Estimated by a model fitted to DFT

Crystal & Symmetry & Case & Theory & Result \\
\hline
bixbyite In2O3 & Ia-3 & In_i-Li_i complex & ML-estimated HSE06 & defect-pair binding energy for In_i(+1) + Li_i(+1) + 2 e⁻ → In_i–Li_i(0) -0.13 eV \\
α-Al2O3 & - & nearest-neighbour configuration of La substituting for Al and substitutional Fe on the Al site & ML-estimated HSE06 & binding energy in the neutral charge state 0.31 eV \\
monoclinic ZrO2 & - & N_O-Si_O complex & ML-estimated HSE06 & E_B (neutral) 2.96 eV \\
HfZrO4 & Pc & C at a Hf site beside Be substituting for Hf, an ordered alloy & ML-HSE06 & stabilization energy of the pair in Be_Hf(+1) + C_Hf(+1) → Be_Hf–C_Hf(+2) 1.42 eV \\
4H-SiC & P63mc & complex of a Be atom occupying a Si site and Sn on the C site & ML-predicted HSE06 & binding energy (positive if they attract) (Be_Si(0) + Sn_C(+2) + h⁺ → Be_Si–Sn_C(+3)) 3.54 eV \\
rock-salt MgO & - & Mn on the Mg sublattice adjacent to a single Be atom replacing Mg & ML-estimated HSE06 & equilibrium binding energy at the valence band's top 0.02 eV \\
rutile TiO2 & - & nearest-neighbour pair of an extra Mn atom between lattice sites and C at a site normally held by O & estimated HSE06 & binding energy with the Fermi level at mid-gap -0.4 eV \\
zincite (ZnO) & - & Sb_Zn substitution beside substitutional molybdenum on the zinc sublattice & estimated HSE06 & binding energy, neutral complex from neutral partners 0.14 eV \\
diamond cubic Si & - & interstitial Cl next to interstitial Cr & surrogate HSE06 & binding energy of the +2 complex 0.14 eV \\
m-HfO2 & - & one Li atom in an interstitial position with interstitial K as its nearest neighbour & ML-estimated HSE06 & charge-neutral pair binding energy 0.77 eV \\
wurtzite GaN & - & Ge atom occupying a Ga site next to Hf substituting for Ga & estimated HSE06 & binding energy of the +2 complex -0.44 eV \\
cubic BAs & F-43m & Mg_B-W_B pair & surrogate HSE06 & binding energy of the complex formed via Mg_B(-1) + W_B(+3) → Mg_B–W_B(+2) 1.16 eV \\
wurtzite AlN & - & Sc at an Al site next to Te at a N site & surrogate HSE06 & stabilization energy of the pair in Sc_Al(0) + Te_N(0) → Sc_Al–Te_N(0) 0.54 eV \\
orthorhombic Si2N2O & - & 1NN complex of substitutional C on the N site with Y on the Si sublattice & ML-HSE06 & Fermi-level-dependent binding energy at mid-gap -0.77 eV \\
zinc-blende InP & - & complex of Sn substituting for In and Y in place of one In atom & estimated HSE06 & binding energy with pair and constituents neutral 0 eV \\
zinc-blende GaAs & - & Li at a Ga site beside a C atom occupying an As site & ML-HSE06 & binding energy evaluated at the valence band's top 0.26 eV \\